Machine-learning estimates, not calculations

Within ML-estimated r2SCAN+rVV10, K2PtCl6(111) covered by AlB2-type YSi2(11-20) (remark: this method failed a lab check: work of separation) is found to have a work of separation of 0.68 J/m2. Within ML-estimated r2SCAN+rVV10, RbO(011) covered by Co2B(110) (remark: this method failed a lab check: work of separation) is found to have a work of separation of 0.53 J/m2. AgAlTe2(110) covered by ZrW2(110) was studied in ML-estimated r2SCAN+rVV10 (remark: this method failed a lab check: work of separation), where its work of separation equals 2.38 J/m2. BaNiO3(10-10) covered by ScAl3(111) was studied in ML-estimated r2SCAN+rVV10 (remark: this method failed a lab check: work of separation), where its work of separation equals 3.57 J/m2. Pm-3m SrHg(110) on Pm-3m YPd3(100) was studied in ML-estimated r2SCAN+rVV10, where its work of separation equals 2.66 J/m2. Within ML-estimated r2SCAN+rVV10, Cmcm Gd3NbO7(111) on I-42d CuAlS2(101) is found to have a work of separation of 1.4 J/m2. Within ML-estimated r2SCAN+rVV10, P-6m2 WC(10-10) on R-3m KSmS2(10-14) (remark: this method failed a lab check: work of separation) is found to have a work of separation of 0.91 J/m2. Within ML-estimated r2SCAN+rVV10, BaSrTi2O6(100) [perovskite (110)] covered by RuB2(110) (remark: this method failed a lab check: work of separation) is found to have a work of separation of 1.94 J/m2. Sc-terminated ScB2(11−21) with a CuAu(101) overlayer was studied in ML-estimated r2SCAN+rVV10 (remark: this method has passed no lab check, and failed one on pairs that react), where its work of separation equals 2.38 J/m2. Zr3Te(101) covered by YGe(010) was studied in ML-estimated r2SCAN+rVV10, where its work of separation equals 2.06 J/m2. RuAl(110) on ZrSi(111) (FeB structure) was studied in ML-estimated r2SCAN+rVV10 (remark: this method has passed no lab check, and failed one on pairs that react), where its work of separation equals 3.59 J/m2. Within ML-estimated r2SCAN+rVV10, LaScO3(010) with a NiAl(110) overlayer (remark: this method failed a lab check: a work of adhesion's change between two substrates) is found to have a work of separation of 1.5 J/m2. Sr2TiO4(001) with a Ni(111) overlayer was studied in ML-estimated r2SCAN+rVV10 (remark: this method failed a lab check: a work of adhesion's change between two substrates), where its work of separation equals 1.17 J/m2. Within ML-estimated r2SCAN+rVV10, Os(0001) on WB(112) (α-MoB structure) (remark: this method has passed no lab check, and failed one on pairs that react) is found to have a work of separation of 5.29 J/m2. Within ML-estimated r2SCAN+rVV10, ZnSe(100) covered by Ta2AlC(0001) (remark: this method failed a lab check: work of separation) is found to have a work of separation of 2.62 J/m2. LaSeF(10-10) covered by SiSe2(010) was studied in ML-estimated r2SCAN+rVV10, where its work of separation equals 0.31 J/m2. Si2N2O(010) covered by CuS(0001) was studied in ML-estimated r2SCAN+rVV10 (remark: this method failed a lab check: work of separation), where its work of separation equals 0.99 J/m2. VC(001) with an Ir(001) overlayer was studied in ML-estimated r2SCAN+rVV10 (remark: this method has passed no lab check, and failed one on pairs that react), where its work of separation equals 3.83 J/m2. PtSi(100) covered by CoSi(110) was studied in ML-estimated r2SCAN+rVV10, where its work of separation equals 3.22 J/m2. P63/mmc Ru2B3(10-10) on P42/ncm AuI(001) was studied in ML-estimated r2SCAN+rVV10 (remark: this method failed a lab check: work of separation), where its work of separation equals 0.78 J/m2. TaIr3(100) covered by Ti2C(100) was studied in ML-estimated r2SCAN+rVV10, where its work of separation equals 4.83 J/m2. LuIr2(110) covered by Mo2GaC(0001) was studied in ML-estimated r2SCAN+rVV10, where its work of separation equals 5.2 J/m2. Cr2AlC(0001) covered by Ga(001) was studied in ML-estimated r2SCAN+rVV10, where its work of separation equals 3.92 J/m2. YbPd(111) covered by Ti3AlC2(0001) was studied in ML-estimated r2SCAN+rVV10, where its work of separation equals 3.43 J/m2.